{"compound": "melt-quenched amorphous Na-P-Se (29 at.% P and 29 at.% Se, balance Na)", "method": "ML-r²SCAN+rVV10", "remark": "a learned potential made the glass", "energy of formation ΔE_f [eV atom⁻¹]": -0.70}